Machine-learning estimates, not calculations

{"formula": "Pm-3m TbZn(100) on P63/mmc Sr(10-10)", "xc": "estimated r²SCAN+rVV10", "work of separation [J/m²]": 1.39}
{"formula": "VRh3 (111)/NdCd (110)", "xc": "estimated r²SCAN+rVV10", "work of separation [J/m²]": 3.4}
{"formula": "HfSi (001)/Pd3Te2 (021)", "xc": "estimated r²SCAN+rVV10", "work of separation [J/m²]": 2.55}
{"formula": "KMgF3 (110)/Li2Te (111)", "xc": "estimated r²SCAN+rVV10", "work of separation [J/m²]": 0.56}